Estimates for ideal, clean interfaces

When Fm-3m ZrC(100) on I-43d Cu15Si4(100) is calculated with surrogate r²SCAN+rVV10, the work of separation is 2.7 J/m². When cubic NbIr₃ (111) deposited on cubic CoSi (111) is calculated with surrogate r²SCAN+rVV10, the work of separation is 4.4 J/m². When cubic Rh (110) deposited on tetragonal CuBS₂ (101) is calculated with surrogate r²SCAN+rVV10 (remark: this method failed a lab check: work of separation), the work of separation is 2.3 J/m². When Fm-3m Al(110) on P-62m TaN(10-10) is calculated with surrogate r²SCAN+rVV10, the work of separation is 3.6 J/m².